Surrogate-model predictions

| Compound | System | Theory | Remark | Result |
|---|---|---|---|---|
| monoclinic O₂Zr | arsenic-barium pair (As_O–Ba_Zr) | ML-predicted HSE06 | shallow levels aren't counted | E(+5/+3) - E_VBM 1.35 eV |
| monoclinic HfO₂ | vacancy-oxygen pair (Vac_Hf–Oᵢ) | ML-HSE06 | shallow levels aren't counted | E(+1/0) - E_VBM 1.06 eV |